Estimates from a network trained on simulations for possibly hypothetical materials.

We ran ML-r2SCAN+rVV10 on TiN(001) on PbWO4(101) (scheelite structure) (remark: this method failed a lab check) and found that its work of interfacial separation per unit area is 0.7 J/m².
We ran ML-r2SCAN+rVV10 on AgMg(110) on LiTaO3(11−20) (lithium niobate structure) (remark: this method failed a lab check) and found that its work of interfacial separation per unit area is 1.2 J/m².
When the SnO₂(100)–Cr(110) interface is calculated with ML-r2SCAN+rVV10 (remark: this method failed a lab check), the work of interfacial separation per unit area is 3.6 J/m².
When Zn(0001) on Ti-ended Ti2SC(0001) (211 MAX structure) is calculated with ML-r2SCAN+rVV10 (remark: this method failed a lab check), the work of interfacial separation per unit area is 3.4 J/m².
When the BaWO₄(001)–Ti(0001) interface is calculated with ML-r2SCAN+rVV10 (remark: this method failed a lab check), the work of interfacial separation per unit area is 2.2 J/m².
When the Ni₂B(101)–Nb(110) interface is calculated with ML-r2SCAN+rVV10 (remark: this method failed a lab check), the work of interfacial separation per unit area is 4.9 J/m².
When the PbWO₄(001)–Pb(111) interface is calculated with ML-r2SCAN+rVV10 (remark: this method failed a lab check), the work of interfacial separation per unit area is 0.3 J/m².
When the α-silicon nitride-structured Si₃N₄(10−10)–Cd(0001) interface is calculated with ML-r2SCAN+rVV10 (remark: this method failed a lab check), the work of interfacial separation per unit area is 1.3 J/m².
When the Ti-ended Ti₂AlN(0001)–Ir(001) interface is calculated with ML-r2SCAN+rVV10 (remark: this method failed a lab check), the work of interfacial separation per unit area is 6.6 J/m².
When the Ca-ended CaTiO₃(010)–Nb(110) interface is calculated with ML-r2SCAN+rVV10 (remark: this method failed a lab check), the work of interfacial separation per unit area is 1.5 J/m².
We ran ML-r2SCAN+rVV10 on the WO₃(010)–RuAl(110) interface (remark: this method failed a lab check) and found that its work of interfacial separation per unit area is 1.0 J/m².
We ran ML-r2SCAN+rVV10 on the Y₂SiO₅(−111)–Ga(010) interface (remark: this method failed a lab check) and found that its work of interfacial separation per unit area is 0.9 J/m².
When Cu(001) on ZrO2(101) (tetragonal zirconia structure) is calculated with ML-r2SCAN+rVV10 (remark: this method failed a lab check), the work of interfacial separation per unit area is 1.1 J/m².
We ran ML-r2SCAN+rVV10 on the N-ended MoN(11−20)–CuZn(110) interface (remark: this method failed a lab check) and found that its work of interfacial separation per unit area is 1.3 J/m².
When the Al-ended Ti₂AlN(0001)–Zr(0001) interface is calculated with ML-r2SCAN+rVV10 (remark: this method failed a lab check), the work of interfacial separation per unit area is 3.5 J/m².
When the Zr-ended CaZrO₃(010)–Tl(0001) interface is calculated with ML-r2SCAN+rVV10 (remark: this method failed a lab check), the work of interfacial separation per unit area is 0.6 J/m².
When Ir(111) on GaPO4(01−12) (berlinite structure) is calculated with ML-r2SCAN+rVV10 (remark: this method failed a lab check), the work of interfacial separation per unit area is 1.1 J/m².
We ran ML-r2SCAN+rVV10 on the Ti-ended Ti₂SnC(0001)–Zr(0001) interface (remark: this method failed a lab check) and found that its work of interfacial separation per unit area is 4.0 J/m².
When the NbB(010)–Pt(001) interface is calculated with ML-r2SCAN+rVV10 (remark: this method failed a lab check), the work of interfacial separation per unit area is 5.5 J/m².
When the ScPO₄(100)–Sb(0001) interface is calculated with ML-r2SCAN+rVV10 (remark: this method failed a lab check), the work of interfacial separation per unit area is 0.3 J/m².
When the B₂O₃(01−11)–Pt₃Sn(111) interface is calculated with ML-r2SCAN+rVV10 (remark: this method failed a lab check), the work of interfacial separation per unit area is 0.4 J/m².
We ran ML-r2SCAN+rVV10 on the ReB₂(10−10)–CuAu(101) interface (remark: this method failed a lab check) and found that its work of interfacial separation per unit area is 3.4 J/m².
We ran ML-r2SCAN+rVV10 on Pt3Sn(111) on CaO(110) (rock salt structure) (remark: this method failed a lab check) and found that its work of interfacial separation per unit area is 1.8 J/m².
We ran ML-r2SCAN+rVV10 on the Sr-ended SrZrO₃(010)–Zr(0001) interface (remark: this method failed a lab check) and found that its work of interfacial separation per unit area is 1.5 J/m².